Estimates, from a fitted model

Table. ML-estimated band gap [eV].
Li2ZnSiS4, 3.96
Ag0.9Na0.1AlS2, 3.14
HfFeAg2Se4, 1.06
P2_1/c MgNi2TeO6, 2.95
BiFe0.98Ni0.02O3, 2.27
RbHoZnTe3, 1.75
Er2W4O11, 0.89
NaCuCF, 2.70
Ge0.2W0.8S2, 1.61
LiRb2AlH6, 4.14
SbBr2.4Cl0.6, 3.16
Ba3WN4, 2.20
K3GaAs2, 1.12
Li0.85Ag0.15As3PbSe6, 1.19
Cu2Zr(AsS3)2, 1.42
NaY3SiTe7, 1.26
ZnIn2SnO6, 3.23
Cd2Ga3Ag3S8, 2.42
Cu2Zn0.14Mg0.86SnS4, 1.61
Cs2In3AgSe6, 1.79
Pr2NCl2.95Br0.05, 3.74
LiAlBr14, 2.21
LiAl2AgS4, 3.70
KEuSnS4, 1.51